Formula & Space group & Functional & Bulk modulus B_0 [GPa] \\
\hline
Na2CuF5 & Imm2 & ML-DFT-r2SCAN & 43.8 \\